Crystal & Symmetry & Method & Formation enthalpy [eV/atom] \\
\hline
BaNaTl2In2I9 & Immm & ML-r2SCAN+rVV10 & -0.99 \\
CuBTeS & Cc & ML-r²SCAN & -0.14 \\
LaMg$_7$Ru$_7$Pt$_7$WC$_5$ & I-4m2 & ML-r²SCAN & -0.39 \\
KTa3Mo2O14 & Cm & ML-r²SCAN & -2.66 \\
YbZn13 & Fm-3c & ML-r²SCAN & -0.19 \\
V$_3$Cd$_9$CoBrCl$_{25}$ & R-3m & ML-r2SCAN+U+rVV10 & -1.37 \\
ScPd$_2$B & P6$_2$22 & ML-r²SCAN & -0.72 \\
C$_{12}$H$_{10}$B$_2$N$_2$O$_2$ & P2$_1$/c & ML-r2SCAN+rVV10 & -0.26 \\